Estimated by a model fitted to DFT

Fe on Al's site next to a vacancy of Al in wurtzite AlN (P63mc) was studied in ML-estimated HSE06 (remark: shallow levels aren't counted), where its transition level above valence band (-3/-4) equals 5.04 eV.
The Lu–vacancy pair moving on the Hf sublattice in monoclinic hafnium oxide (q = -5) was studied in ML-HSE06, where its migration barrier equals 2.91 eV.
The (Gaᵢ + Oᵢ) complex in alpha-gallium nitride was studied in estimated HSE06, where its binding energy (positive if they attract) (Ga_i(+1) + O_i(0) → Ga_i–O_i(+1)) equals 2.7 eV.
Within estimated HSE06, the (F_{O} + Cuᵢ) complex in α-alumina (R3̄c) (remark: shallow levels aren't counted) is found to have a transition level below conduction band (+2/0) of 1.88 eV.